pretty sure the ML-estimated specific resistance of Ni3Sb7 is 29.0 μΩ·cm